ML estimates for real and hypothetical materials (not first-principles results).

ML-r2SCAN meta-GGA gives the a-HfSiO4/Al3Ti interface (remark: a learned potential made the glass) a work per unit area to separate the interface without relaxation of 1.2 J m⁻². ML-r2SCAN meta-GGA gives the a-Al2O3/Ir3Ag interface, with 4.5 O/nm² at the interface (remark: a learned potential made the glass) a work per unit area to separate the interface without relaxation of 1.9 J m⁻². ML-r2SCAN meta-GGA gives the a-ZrO2/crystalline Ta3Ni interface, with 7 O/nm² at the interface (remark: a learned potential made the glass) a work per unit area to separate the interface without relaxation of 3.1 J m⁻². ML-r2SCAN meta-GGA predicts that the a-ZrO2/crystalline Cu interface (remark: a learned potential made the glass) has a work per unit area to separate the interface without relaxation of 0.8 J m⁻². ML-r2SCAN meta-GGA gives the a-HfO2/Mo3Mn interface (remark: a learned potential made the glass) a work per unit area to separate the interface without relaxation of 2.8 J m⁻². ML-r2SCAN meta-GGA predicts that the a-ZrO2/crystalline Os interface, with 2 O/nm² at the interface (remark: a learned potential made the glass) has a work per unit area to separate the interface without relaxation of 1.9 J m⁻². ML-r2SCAN meta-GGA gives the a-Al2O3/Pt3Ga interface, with 2 O/nm² at the interface (remark: a learned potential made the glass) a work per unit area to separate the interface without relaxation of 1.8 J m⁻². ML-r2SCAN meta-GGA gives the a-ZrO2/Ru3Co interface, with 4.5 O/nm² at the interface (remark: a learned potential made the glass) a work per unit area to separate the interface without relaxation of 2.2 J m⁻². ML-r2SCAN meta-GGA predicts that crystalline Ti3Ir on amorphous ZrO2 (remark: a learned potential made the glass) has a work per unit area to separate the interface without relaxation of 4.7 J m⁻². ML-r2SCAN meta-GGA predicts that the a-HfSiO4/crystalline CrTa interface, with 7 O/nm² at the interface (remark: a learned potential made the glass) has a work per unit area to separate the interface without relaxation of 1.5 J m⁻². ML-r2SCAN meta-GGA gives the a-HfO2/crystalline AgZr interface (remark: a learned potential made the glass) a work per unit area to separate the interface without relaxation of 2.9 J m⁻². ML-r2SCAN meta-GGA gives the a-HfSiO4/Ir3Ni interface (remark: a learned potential made the glass) a work per unit area to separate the interface without relaxation of 1.0 J m⁻². ML-r2SCAN meta-GGA predicts that the a-Al2O3/largely disordered IrLu interface (remark: a learned potential made the glass) has a work per unit area to separate the interface without relaxation of 4.1 J m⁻². ML-r2SCAN meta-GGA predicts that the a-HfO2/crystalline TiOsC2 interface, with 7 O/nm² at the interface (remark: a learned potential made the glass) has a work per unit area to separate the interface without relaxation of 3.1 J m⁻². ML-r2SCAN meta-GGA predicts that crystalline AlCu on amorphous Al2O3 with 7 O/nm² between them (remark: a learned potential made the glass) has a work per unit area to separate the interface without relaxation of 3.4 J m⁻². ML-r2SCAN meta-GGA gives Mo3Hf on amorphous SiO2 (remark: a learned potential made the glass) a work per unit area to separate the interface without relaxation of 2.3 J m⁻².